Estimated by a model fitted to DFT

crystal & method & remark & result \\
\hline
tetragonal Hf3Te2(001)/tetragonal RbAlF4(001) & ML-estimated r²SCAN+rVV10 & this method failed a lab check: work of separation & work of separation per unit area 0.11 J m-2 \\
Mg(0001) coating on rock salt-type HfC(110) & ML-estimated r²SCAN+rVV10 & this method has passed no lab check, and failed one on pairs that react & interface separation energy 2.99 J m-2 \\
hexagonal Nb2AlC(0001)/fcc Au(110) & ML-estimated r²SCAN+rVV10 & - & work of separation per unit area 3.99 J m-2 \\
CsCl-type ThTe(111)/rhombohedral CrBr3(0001) & ML-estimated r²SCAN+rVV10 & this method failed a lab check: work of separation & work of separation per unit area 0.79 J m-2 \\
tetragonal TiAl(001)/tetragonal AgAlSe2(110) & ML-estimated r²SCAN+rVV10 & this method failed a lab check: work of separation & work of separation per unit area 2.75 J m-2 \\
Imma BaAg2(011) on P6/mmm ThIr5(0001) & ML-estimated r²SCAN+rVV10 & - & work of separation per unit area 2.81 J m-2 \\
I4/mmm Hf3Te2(001) on Fm-3m TbAs(100) & ML-estimated r²SCAN+rVV10 & - & work of separation per unit area 0.45 J m-2 \\
TaN(10-11) (P-6m2)/cubic CdSe(111)A & ML-estimated r²SCAN+rVV10 & this method failed a lab check: work of separation & work of separation per unit area 2.43 J m-2 \\
cubic ScAl3(111)/orthorhombic YGe(010) & ML-estimated r²SCAN+rVV10 & - & work of separation per unit area 2.17 J m-2 \\
cubic ZrMo2(100)/fcc Pt(100) & ML-estimated r²SCAN+rVV10 & - & work of separation per unit area 5.85 J m-2 \\
cubic BaMoO3(100)/hexagonal Nb2GaC(0001) & ML-estimated r²SCAN+rVV10 & - & work of separation per unit area 3.7 J m-2 \\
C15 ZrW2(110)/cubic Y2O3(110) & ML-estimated r²SCAN+rVV10 & this method failed a lab check: work of separation & work of separation per unit area 2.46 J m-2 \\